Per our discussion, Zn0.79Mg0.21O has an ML-estimated elastic constant C13 of 100 GPa.